Estimates, from a fitted model

ML-estimated bandgap [electron-volts]
Ca2Nb1.7P0.3O7 | 4.06
Al2Se2.43Te0.57 | 2.95
FeLa3NaS7 | 1.45
La4Fe(BiSe5)2 | 0.64
BO12P3Y2 | 7.97
Al0.8Ga1.2O3 | 5.87
FeInS4Sc (Pnma) | 1.42
Br4Rb6S | 3.56